| Crystal | Space group | Functional | Plasma frequency [eV] |
|---|---|---|---|
| Cu6Ni5Ge2Rh4W3 | #26 | ML-r2SCAN | 2.71 |